Formula & Space group & System & Method & Remark & Result \\
\hline
amorphous Nb67Si33 oxynitride with 50% N & - & - & ML-r2SCAN+rVV10 & a learned potential made the glass & E 129 GPa \\
Te$_{57}$In$_{22}$Ge$_{21}$ glass & - & - & ML-r2SCAN with HSE06's shift & a learned potential made the glass; this method failed a lab check & predicted Tauc gap 0.59 eV \\
Pb$_{3}$TiO$_{8}$ & P2/c & - & ML-r2SCAN meta-GGA & - & clamped-ion permittivity ε$_{∞}$ computed with the r2SCAN functional 6.93 \\
amorphous Ge7Se93 & - & - & an ML model of a learned potential & - & density ρ 4.02 g/cc \\
Ac2MnFeO6 & Cmmm & neutral O vacancy, O-rich & ML-r2SCAN+rVV10 & - & E$_{f}$ 4.36 eV \\
Sb$_{2}$SiSe$_{4}$ & P4$_{2}$/m & $\mathrm{O_{Sb}}$ & ML-HSE06 hybrid DFT & further charges may be stable & (+/0) thermodynamic transition level above the valence band edge 0.37 eV \\
film of GaAsO$_{4}$(0001) on SnF$_{4}$(001) & - & - & ML-r2SCAN+rVV10 & this method failed a lab check & work of separation W$_{sep}$ 0.45 J/m^2 \\
Br$_{2}$Te$_{2}$Se & R$\bar{3}$m & (01$\bar{1}$11)-oriented surface, from the bulk band edges & ML-HSE06 hybrid DFT & - & ionization potential 5.97 eV \\